Estimated by a model fitted to DFT

compound, method, work per unit area to separate the interface into two free surfaces [J/m²]
gadolinium antimonide (100) covered by Co₂MnSn(100), surrogate r2SCAN+rVV10, 2.84
I-42d CdSnP2(110) on P-4m2 AlGaAs2(112) [zincblende (110)], surrogate r2SCAN+rVV10, 1.75